Properties predicted by machine learning for materials that may not exist (not simulated directly)

* CsRbZn2AsP in Cm, No. 8: ML-HSE estimated energy band gap 1.4 eV
* Sr3MnN3 in C2/m, No. 12: ML-HSE estimated energy band gap 0.8 eV
* Y4Hf3O12 in P-1, No. 2: ML-HSE estimated energy band gap 6.2 eV
* CoGeS in Pmn2_1, No. 31: ML-HSE estimated energy band gap 0.0 eV